hexagonal ordered W0.875Mo0.125Se2 (space group #187), N-on-Se substitution (N_{Se}), under the most favorable growth conditions for the defect
functional: ML-r2SCAN+rVV10 with HSE06 band edges
remark: further charges may be stable
defect formation energy at mid-gap: 1.04 eV